Compound & Space group & Case & Theory & Result \\
\hline
cadmium zinc selenide CdZn3Se4 & P-43m, No. 215 & (100) face & an ML model of the study of adsorption in HSE06+D4 (starting from r2SCAN+rVV10's structures) & HSE06+D4 adsorption energy of oxygen 2.20 eV \\
europium hafnium oxide EuHfO3 & Pnma, No. 62 & (001) face & ML-RPBE & E_ad of H using RPBE -0.38 eV \\
iron scandium germanide Fe2ScGe4 & I4/mmm, No. 139 & (100) face & ML-RPBE & RPBE E_ad(CH3) 0.64 eV \\
ScCuZn intermetallic & P63/mmc, No. 194 & (10-12) face & ML-BEEF-vdW, on RPBE's structures & adsorption energy ΔE_ads of HCOO calculated with the BEEF-vdW functional -3.09 eV \\
Y2Th4SnSe12 & C2/m & (001) surface & ML-RPBE & E_ad of H using RPBE 0.93 eV \\
Zr2Zn2Al intermetallic & P4/mbm, No. 127 & (100) face & ML-RPBE & E_ad of H using RPBE -0.77 eV \\
magnesium zirconium oxide MgZr3O4 & I4/mmm, No. 139 & (100) face & ML-DFT (r2SCAN) & energy of hydrogen adsorption with the regularized-restored SCAN (r²SCAN) functional -0.72 eV \\
scandium zinc germanide ScZn2Ge2 & Cmcm, No. 63 & (151) face & ML-RPBE & E_ad of S using RPBE -1.44 eV \\
Ba8Sn7Ge7CS20 & P-1, No. 2 & (010) face & ML-RPBE & RPBE E_ad(OH) 0.04 eV \\
magnesium hafnium antimonide MgHfSb2 & Pm-3m, No. 221 & (111) face & ML-RPBE & E_ad of H using RPBE 0.14 eV \\
WRh2Pt4 & C2/m & (11-1) surface & ML-DFT (r2SCAN) & r2SCAN-calculated adsorption energy E_ads for HCOO -1.93 eV \\
Li2Se & C2/m & (20-1) surface & ML-RPBE & RPBE E_ad(OH) 0.98 eV \\